cubic C4 Nb1 Th3 (Pm$\bar{3}$m), interstitial C diffusion, path: the easiest by ML-r²SCAN on a learned potential's paths => migration barrier 0.80 eV
cubic Ca3 N1 W1(211) surface (Pm$\bar{3}$m) by ML-r2SCAN meta-GGA => surface energy 0.72 J/m²
Pbcn Rh2S3(100) on Cmc21 SrBi2Ta2O9(100) by ML-r²SCAN+rVV10 (remark: this method failed a lab check) => work of separation 1.12 J/m²
monoclinic Cd2 Ga6 P9 Sb1 Sn2 (C2), temperature: 300 by ML-r²SCAN+rVV10 => mean lattice thermal conductivity with one isotope of each element at 300 K by the Boltzmann equation in r2SCAN 17.1 W/(m K)
triclinic Cl8 Mn3 O1 (P$\bar{1}$) by ML-r²SCAN+U => hole mass 5.7 m_e
Pm-3n W(110) on I-42d CuAlSe2(110) by ML-r²SCAN+rVV10 with HSE06 band edges (remark: this method failed a lab check) => electron barrier 1.01 eV
amorphous SiO2/HfO2 with an oxide layer of 75% Rb and 25% Dy by ML-r2SCAN meta-GGA (remark: a learned potential made the glass; this method failed a lab check; the HfO2 is largely crystalline) => threshold shift -1.717 V
a-Zr$_{0.81}$Bi$_{0.19}$O$_{1.385}$N$_{0.346}$ by ML-r2SCAN meta-GGA (remark: a learned potential made the glass) => static dielectric constant 27.4
Al(Ru) alloy at 850 K by ML-r2SCAN meta-GGA => free energy of segregation to grain boundaries -0.47 eV
rhombohedral barium titanate (11$\bar{2}$0)/hexagonal SrCuAs (10$\bar{1}$0) interface by ML-r²SCAN+rVV10 with HSE06 band edges => valence offset (film less substrate) -3.78 eV
cubic thorium (111)/orthorhombic LaRh (010) junction by ML-r²SCAN+rVV10 (remark: this method failed a lab check) => work of separation 1.93 J/m²
monoclinic F2 O9 Rb2 Sb2 Se3 (Cm), vacancy-mediated Rb self-diffusion, ion charge: 1, path: the easiest by ML-r²SCAN on a learned potential's paths => migration barrier 0.71 eV
hexagonal In7 Pd16 Y6 (P6$_{3}$/mcm) by ML-r2SCAN meta-GGA => formation energy -0.80 eV per atom
MgGe (Cmcm) by ML-r2SCAN meta-GGA (remark: without LO-TO splitting) => highest zone-center phonon 270 cm⁻¹
rhombohedral Ca1 Rh2 Se4 (R$\bar{3}$m) by ML-r²SCAN+rVV10 => electron effective mass 0.45 electron masses
aluminum phosphide–GaP$_{0.3125}$As$_{0.6875}$ heterointerface, (110) orientation, at the in-plane lattice constant of Si$_{0.75}$Ge$_{0.25}$ by ML-HSE06 + SOC (remark: this method failed a lab check) => electron barrier from the first layer into the second 0.46 eV
Ti2SnO6 (P42/mnm) by ML-HSE06 hybrid DFT => estimated band gap 3.29 eV
β-hafnium, dilute-limit As incorporation by ML-r2SCAN meta-GGA => heat of solution from its element -0.91 eV
Li7BiSe2 (Ibam), neutral Se vacancy, Se-rich by ML-r2SCAN meta-GGA => formation energy 4.81 eV
orthorhombic Ag1 Al2 Ca8 (Immm) by ML-r2SCAN meta-GGA => estimated band gap 0.00 eV
YIr2 on GaSb(001) by ML-r²SCAN with HSE06 band edges (remark: this method failed a lab check) => electron barrier 0.22 eV
monoclinic Cl7 K1 Pu2 Zr1 (P2$_{1}$) by ML-HSE06 hybrid DFT => estimated band gap 0.99 eV
Ag2GeSnS4 (I-4) by ML-r2SCAN meta-GGA => shear modulus 11.2 GPa
cubic Al18 Au3 Ti2 (Fd$\bar{3}$m) by ML-r2SCAN meta-GGA => mean linear thermal expansion at 300 K 13.0 ppm/K